Neural-network predictions for real and hypothetical materials (not calculations)

ML-r2SCAN+rVV10 run on nickel(111)/TaN-terminated ditantalum nitride (10−11) (ε-Fe2N structure) (remark: this method failed a lab check) finished: interface separation energy = 3.4 J/m2
ML-r2SCAN+rVV10 run on YGa2(10-11) [P6/mmm]/silicon(100) [Fd-3m] stack (remark: this method failed a lab check) finished: work of separation per unit area = 2.1 J/m2
ML-r2SCAN meta-GGA run on (102) AgF6NaSi surface (P2_12_12) finished: specific surface energy = 0.3 J/m2
ML-r2SCAN+rVV10 run on yttrium sesquicarbide (100) [I-43d]/silicon(100) [Fd-3m] stack (remark: this method failed a lab check) finished: work of separation per unit area = 2.2 J/m2
ML-r2SCAN+U run on MnHf2O6 (P42/mnm), at 300 K finished: isotope-pure lattice thermal conductivity (LTC) = 14 W m-1 K-1
ML-HSE06 hybrid DFT run on ordered Ba1.5Ca0.5RaAg3As3 (P-1) finished: clamped-ion dielectric permittivity ε(∞) = 11
ML-r2SCAN with HSE06's shift run on amorphous Ta17.5B15.5O67 (remark: a learned potential made the glass; this method failed a lab check) finished: predicted E_Tauc = 4.9 eV
ML-r2SCAN+U run on AgCrF6Sr (P2_1/c) finished: predicted band-gap energy = 3.3 eV
ML-r2SCAN with HSE06 band edges run on CuBO2 (I-42d), Mg on Cu's site, in the growth that favours it most (remark: further charges may be stable) finished: midgap formation energy = 1.4 eV
ML-HSE06+SOC run on Ge0.96875Sn0.03125/Si0.5Ge0.5, coherently strained to (001)-oriented Si0.75Ge0.25 (remark: this method failed a lab check) finished: valence band lineup (Ge0.96875Sn0.03125 measured from Si0.5Ge0.5) = 0.6 eV
ML-RPBE run on (110) Au8BLaLiPd6Ti2 surface (P4/mmm) finished: energy of hydrogen adsorption with the revised Perdew–Burke–Ernzerhof (RPBE) functional = -0.3 eV
ML-r2SCAN meta-GGA run on AsLa2Zn7 (P-4m2) finished: plasma energy ħω_p = 4.1 eV
ML-r2SCAN meta-GGA run on MnS4Sb2 (P2_12_12) (remark: without LO-TO splitting) finished: highest optical phonon frequency at Γ = 342 cm⁻¹
ML-r2SCAN+U on a learned potential's paths run on LiMnInF6 (P321), Li migration by the vacancy mechanism, charge: 1, path: the easiest finished: activation energy for migration = 0.8 eV
ML-r2SCAN meta-GGA run on Ba7F8In2Se6 (C2/m), point defect V_Se^{0}, in the selenium-rich limit finished: formation energy = 1.8 eV
ML-r2SCAN+rVV10 run on C13H17Cl2NO (P2_1) finished: effective mass of electrons = 7 m_0
ML-r2SCAN meta-GGA run on titanium aluminum carbide 312–indium phosphide (110) interface finished: specific interfacial energy = -1.0 J/m2
ML-r2SCAN+rVV10 run on Dy2Zn2Au (P4/mbm) finished: formation enthalpy = -0.6 eV/atom
ML-r2SCAN meta-GGA run on (11-1) Ag5AlNi3W2Zn7 surface (P-1) finished: specific surface energy = 1.3 J/m2
an ML model of the study of adsorption in HSE06 (starting from r2SCAN's structures) run on (210) CoNb8Si3 surface (P4/mcc) finished: H adsorption energy (HSE06) = -1.2 eV
ML-r2SCAN meta-GGA run on Au3GaNi4Y6Zn12 (P4/mmm) finished: plasma energy ħω_p = 3.7 eV
ML-DD-r2SCANH with spin-orbit coupling run on RbH9C10N4 (P1) finished: predicted band-gap energy = 6.0 eV
ML-r2SCAN+rVV10 with HSE06 band edges run on antimony(0001)/calcium fluoride (110) (fluorite structure) finished: φBn = 5.3 eV
ML-r2SCAN meta-GGA run on Au4Ge13Na9Tb2 (R3) finished: shear elastic modulus = 25 GPa
ML-r2SCAN+rVV10 run on CaHgF4 (I4mm) finished: formation enthalpy = -3.0 eV/atom
ML-HSE06 hybrid DFT run on Mg4GeS6 (Cc) finished: clamped-ion dielectric permittivity ε(∞) = 4.3
ML-r2SCAN+rVV10 run on zinc selenide (111)B [F-43m]/lead sulfide (111) [Fm-3m] stack (remark: this method failed a lab check) finished: work of separation per unit area = 0.8 J/m2
ML-GGA-PBEsol run on (103) Ir5Os4 surface (I4/mmm) finished: specific surface energy = 3.5 J/m2
ML-r2SCAN meta-GGA run on (100) Nb5P2 surface (C2/c) finished: ΔE_ads(NH3) at the r²SCAN level = -1.3 eV
ML-r2SCAN meta-GGA run on ordered Li2ZnSi0.5Ge0.5S4 (C2), single Li ↔ Zn site swap, charge: 0 finished: formation energy of a close antisite pair = 0.5 eV
ML-r2SCAN meta-GGA run on (001) AuIrSn2 surface (P2_1) finished: work function = 4.5 eV
ML-r2SCAN+rVV10 run on Ag2NiSe2 (Pbam) finished: formation enthalpy = -0.1 eV/atom